Rough figures, taken from calculations and perturbed at random

Formula & Symmetry & System & Theory & Remark & Result \\
\hline
rhombohedral LaAlO3 & R-3c & Hf substituting for Al neighboring Mg substituting for Al & approximate HSE06 hybrid DFT & - & pairing energy (Hf_{Al}^{+1} + Mg_{Al}^{0} -> (Hf_{Al}–Mg_{Al})^{+1}, > 0 is attractive) -0.16 eV \\
wurtzite AlN & P63mc & Ti substituting for Al neighboring Zr substituting for Al & approximate HSE06 hybrid DFT & - & pairing energy (Ti_{Al}^{-1} + Zr_{Al}^{0} -> (Ti_{Al}–Zr_{Al})^{-1}, > 0 is attractive) 0.99 eV \\
diamond cubic Si & Fd-3m & Bi on Si's site next to interstitial N & approximate HSE06 hybrid DFT & - & pairing energy (Bi_{Si}^{+1} + N_{i}^{0} -> (Bi_{Si}–N_{i})^{+1}, > 0 is attractive) 0.42 eV \\
monoclinic ZrO2 & P21/c & La on Zr's site next to Ti on Zr's site & approximate HSE06 hybrid DFT & the host may rearrange around La_Zr–Ti_Zr(+1) & pairing energy (La_{Zr}^{0} + Ti_{Zr}^{+1} -> (La_{Zr}–Ti_{Zr})^{+1}, > 0 is attractive) 1.1 eV \\
low quartz (SiO2) & - & Ge substituting for Si neighboring a Si monovacancy & approximate HSE06 hybrid DFT & Ge_Si–v_Si(-4) has rearranged away from the named sites; Ge_Si–v_Si(-4) may not be converged; Ge_Si–v_Si can rearrange into a lower defect; v_Si(-4) may not be converged & pairing energy (EF at the CBM, > 0 is attractive) 0.65 eV \\
α-Al2O3 & R-3c & La on Al's site next to Zn on Al's site & approximate HSE06 hybrid DFT & - & pairing energy (La_{Al}^{0} + Zn_{Al}^{0} -> (La_{Al}–Zn_{Al})^{0}, > 0 is attractive) 0.72 eV \\
zinc-blende GaAs & F-43m & As-on-Ga antisite defect neighboring a Ga monovacancy & approximate HSE06 hybrid DFT & As_Ga–v_Ga can rearrange into a lower defect; v_Ga can rearrange into a lower defect & pairing energy (neutral defects, > 0 is attractive) 1.95 eV \\
CuAu-I ordered InGaAs2 & P-4m2 & Si on Ga's site next to a vacancy of As, an ordered alloy & approximate HSE06 hybrid DFT & - & pairing energy (Si_{Ga}^{+1} + V_{As}^{+1} + 2 e⁻ -> (Si_{Ga}–V_{As})^{0}, > 0 is attractive) -0.16 eV \\
α-GaN & - & Ca substituting for Ga neighboring S substituting for N & approximate HSE06 hybrid DFT & - & pairing energy (neutral defects, > 0 is attractive) 3.17 eV \\
hexagonal La2O3 & - & oxygen divacancy & approximate HSE06 hybrid DFT & - & pairing energy (V_{O}^{+1} + V_{O}^{+2} -> (V_{O}–V_{O})^{+3}, > 0 is attractive) 0.03 eV \\
monoclinic HfO2 & - & La substituting for Hf neighboring Si substituting for Hf & approximate HSE06 hybrid DFT & some electrons of La_Hf–Si_Hf(-3) may be the host's own; some electrons of Si_Hf(-2) may be the host's own & pairing energy (La_{Hf}^{-1} + Si_{Hf}^{-2} -> (La_{Hf}–Si_{Hf})^{-3}, > 0 is attractive) -0.14 eV \\
diamond-cubic Ge & Fd-3m & S on Ge's site next to Sn on Ge's site & approximate HSE06 hybrid DFT & - & pairing energy (EF at the CBM, > 0 is attractive) 0.56 eV \\